Values estimated by a neural network for materials that may not exist:

| Crystal | Symmetry | Method | Birefringence at 589 nm |
|---|---|---|---|
| CaOsBr6 | P-1 | ML-r2SCAN shifted to the HSE06 gap | 0.5 |
| Rb2Sr3GeAs4 | C222 | ML-r2SCAN+rVV10 shifted to the HSE06 gap | 0.23 |
| Sr2Cu4Mo3O15 | P-1 | ML-r2SCAN+U shifted to the HSE06 gap | 0.12 |
| BaZrTi2O7 | Cm | ML-r2SCAN shifted to the HSE06 gap | 0.06 |
| Cs4Rb6Li2AgBr11 | Cmmm | ML-r2SCAN+rVV10 shifted to the HSE06 gap | 0.009 |
| AgCr3S5 | C2/m | ML-r2SCAN shifted to the HSE06 gap | 0.3 |
| NdVTeO6 | P-31c | ML-r2SCAN shifted to the HSE06 gap | 0.19 |
| C10H8FNiO4 | P-1 | ML-r2SCAN+rVV10 shifted to the HSE06 gap | 0.3 |
| CsRb2NbS4 | I-42m | ML-r2SCAN+rVV10 shifted to the HSE06 gap | 0.013 |
| C14H24O6Rb2 | P4mm | ML-r2SCAN+rVV10 shifted to the HSE06 gap | 0.03 |
| Zn2CS4 | Pnma | ML-r2SCAN shifted to the HSE06 gap | 0.24 |
| Cs2NbF7 | P2_1/c | ML-r2SCAN shifted to the HSE06 gap | 0.012 |